At the ML model of the study of adsorption in HSE06+D4 (starting from r2SCAN's structures) level, Ni3Ca4O10(010) surface (P21/c, #14) shows a HSE06+D4 adsorption energy of nitrogen of 0.78 eV.
At the ML-RPBE level, L12 Rh3Ti(111) surface shows a DFT (RPBE) adsorption energy for O* of -0.40 eV.
According to an ML model of the study of adsorption in HSE06 (starting from r2SCAN+rVV10's structures), the (110) surface of Li3Th4Si2B3N12 (I-4) has an E_ads of CO (HSE06) of -1.27 eV.
According to ML-RPBE, the (001) surface of Y6ZnGa2 (Immm) has a DFT (RPBE) adsorption energy for N* of -2.63 eV.
At the ML-DFT (r2SCAN) level, the (010) surface of ScPdAl2 (Cmcm) shows a r2SCAN-calculated oxygen adsorption energy ΔE_O of -2.70 eV.
At the ML-RPBE level, Cr5Sb4S(017) surface (Immm, #71) shows a DFT (RPBE) adsorption energy for O* of -0.20 eV.
At the ML-DFT (r2SCAN) level, MgTi5Se4(010) surface (Immm, #71) shows a r2SCAN-calculated nitrogen adsorption energy ΔE_N of -1.63 eV.
According to ML-DFT (r2SCAN), CdCs2H4(011) surface (Pnma, #62) has an OH adsorption energy using the regularized-restored SCAN (r²SCAN) functional of 0.70 eV.
According to ML-RPBE, Hf2PuGeO8(112) surface (I41/a, #88) has a DFT (RPBE) adsorption energy for O* of 2.35 eV.
At the ML model of the study of adsorption in HSE06+D4 (starting from r2SCAN's structures) level, the (01-12) surface of In3Ti5H8 (R-3m) shows a HSE06-D4 adsorption energy of CO of -1.92 eV.
At the ML-DFT (r2SCAN) level, BiGaHf4(321) surface (I422, #97) shows a r2SCAN-calculated nitrogen adsorption energy ΔE_N of -3.31 eV.
According to an ML model of the study of adsorption in HSE06 (starting from r2SCAN's structures), SnCu3(111) surface (Pmmn, #59) has a H adsorption energy (HSE06) of -0.28 eV.
According to ML-RPBE, Co3Ni2Gd(10-10) surface (P6/mmm, #191) has a DFT (RPBE) adsorption energy for H* of -0.67 eV.
At the ML model of the study of adsorption in HSE06 (starting from r2SCAN's structures) level, the (111) surface of ZrMo3N4 (Pm-3m) shows a C adsorption energy (HSE06) of 2.37 eV.
According to ML-DFT (r2SCAN), the (131) surface of V2Pd8Sb (C2/m) has a r2SCAN-calculated oxygen adsorption energy ΔE_O of -1.03 eV.
At the ML-RPBE level, ZnIr2Ge(104) surface (P4/mmm, #123) shows a DFT (RPBE) adsorption energy for H* of -0.48 eV.
According to an ML model of the study of adsorption in HSE06+D4 (starting from r2SCAN's structures), ScLa3O7(010) surface (Cmcm, #63) has a HSE06-D4 adsorption energy of OH of 0.80 eV.
According to ML-DFT (r2SCAN), Cu3Y(130) surface (Cmcm, #63) has a H2O adsorption energy using the regularized-restored SCAN (r²SCAN) functional of -0.92 eV.
According to an ML model of the study of adsorption in HSE06 (starting from r2SCAN's structures), the (130) surface of Zr3AsO (Cmcm) has a S adsorption energy (HSE06) of -3.28 eV.
According to ML-DFT (r2SCAN), Mn8Ca6Sr2O21(13-1) surface (P1, #1) has a CO adsorption energy using the regularized-restored SCAN (r²SCAN) functional of -0.98 eV.
At the ML model of the study of adsorption in HSE06 (starting from r2SCAN+rVV10's structures) level, NaBr11(001) surface (P-1, #2) shows an E_ads of CO (HSE06) of -0.03 eV.
At the ML-RPBE level, Al5Ag5Ba2(001) surface (Pmmm, #47) shows a DFT (RPBE) adsorption energy for O* of -1.84 eV.
According to ML-DFT (r2SCAN), In3MgY2(100) surface (Fmmm, #69) has a r2SCAN-calculated hydrogen adsorption energy ΔE_H of -0.75 eV.
At the ML model of the study of adsorption in HSE06 (starting from r2SCAN+rVV10's structures) level, Re4Ge5S4(100) surface (F-43m, #216) shows a H adsorption energy (HSE06) of -0.54 eV.